Machine-learning estimates, not calculations

1. Bi2Se3(0001) covered by cubic ZrO2(111): ML-r2SCAN+rVV10 work of separation W_sep 0.3 J/m²
2. Sr2B2O5(100) covered by ilmenite-type CaSnO3(01-12): ML-r2SCAN+rVV10 work of separation W_sep 0.9 J/m²
3. HfPdSn(100) covered by BaSe(100): ML-r2SCAN+rVV10 work of separation W_sep 1.4 J/m²
4. KAuO2(010) covered by Zr3Te(101): ML-r2SCAN+rVV10 (remark: this method failed a lab check: work of separation) work of separation W_sep 1.9 J/m²
5. P4132 Mo3Al2C(100) on Fm-3m Co2MnSn(100): ML-r2SCAN+rVV10 work of separation W_sep 4.9 J/m²
6. Pm-3m HoRh(100) on P63mc AlN(10-10): ML-r2SCAN+rVV10 (remark: this method failed a lab check: work of separation) work of separation W_sep 2.6 J/m²
7. Ta(110) bonded to SrSnO3(001): ML-r2SCAN+rVV10 (remark: this method failed a lab check: a work of adhesion's change between two substrates) work of separation W_sep 4.1 J/m²
8. Hf(0001) bonded to TaN-terminated Ta2N(−12−11): ML-r2SCAN+rVV10 (remark: this method has passed no lab check, and failed one on pairs that react) work of separation W_sep 4.5 J/m²
9. K(110) bonded to Li-terminated LiAlO2(101): ML-r2SCAN+rVV10 (remark: this method failed a lab check: a work of adhesion's change between two substrates) work of separation W_sep 0.4 J/m²
10. DyCl3(010) covered by As2S3(010): ML-r2SCAN+rVV10 work of separation W_sep 0.2 J/m²
11. YRh2(111) covered by Ra(110): ML-r2SCAN+rVV10 work of separation W_sep 1.7 J/m²
12. Mo3Te4(01-12) covered by LaPb3(110): ML-r2SCAN+rVV10 work of separation W_sep 1.2 J/m²
13. KNdS2(0001) covered by Tm(0001): ML-r2SCAN+rVV10 (remark: this method failed a lab check: work of separation) work of separation W_sep 0.4 J/m²
14. SrSn(001) covered by TiRu(110): ML-r2SCAN+rVV10 work of separation W_sep 2 J/m²
15. BP(110) covered by CuAu(001): ML-r2SCAN+rVV10 (remark: this method failed a lab check: work of separation) work of separation W_sep 2.5 J/m²
16. Hf3Ge2(100) covered by Bi2Ir2O7(100): ML-r2SCAN+rVV10 work of separation W_sep 5.3 J/m²
17. Nb(110) bonded to BeAl2O4(101): ML-r2SCAN+rVV10 (remark: this method failed a lab check: a work of adhesion's change between two substrates) work of separation W_sep 2.1 J/m²
18. FeP2(010) covered by MoC(10-10): ML-r2SCAN+rVV10 (remark: this method failed a lab check: work of separation) work of separation W_sep 2.9 J/m²
19. AlB2(0001) covered by YRh2(110): ML-r2SCAN+rVV10 work of separation W_sep 4.4 J/m²
20. Pnma PdSi(101) on P-3m1 SrZn2P2(0001): ML-r2SCAN+rVV10 (remark: this method failed a lab check: work of separation) work of separation W_sep 1.3 J/m²
21. P21/m Ta2Se3(10-1) on Cmcm CsCuO(100): ML-r2SCAN+rVV10 (remark: this method failed a lab check: work of separation) work of separation W_sep 0.5 J/m²
22. LuTaO4(010) covered by tetragonal GeO2(100): ML-r2SCAN+rVV10 work of separation W_sep 0.3 J/m²
23. Pmmn CuTe(001) on P6/mmm YGa2(11-20): ML-r2SCAN+rVV10 work of separation W_sep 0.9 J/m²
24. BeTe(100) covered by CoSi(100): ML-r2SCAN+rVV10 (remark: this method failed a lab check: work of separation) work of separation W_sep 1.4 J/m²